trigonal In₅Au₃Y₂ (space group P3m1)
functional: ML-r2SCAN meta-GGA
volume: 23 Å³/atom